# ML estimates for materials that may not exist (not simulated directly)

trigonal SiTe₂(0001)/vacancy-ordered double perovskite Cs₂ZrCl₆(100) | ML-r2SCAN+rVV10 with HSE06 band edges (remark: this method failed a lab check) | electron Schottky barrier 3.0 eV
hexagonal YGa₂(101̄1)/rhombohedral RbLaSe₂(101̄4) | ML-r2SCAN+rVV10 with HSE06 band edges (remark: this method failed a lab check) | electron Schottky barrier 0.7 eV